Machine-learning estimates, not calculations

polar orthorhombic HfO2 (space group Pca21), Cr_i-Li_i pair by ML-HSE06 (remark: shallow levels aren't counted) => transition level for 0/-1 relative to the VBM 5.04 eV
alpha-Al2O3, one Al atom in an interstitial position immediately neighbouring a vacancy on the O sublattice by ML-predicted HSE06 (remark: shallow levels aren't counted) => +1/0 level below the conduction band minimum 1.2 eV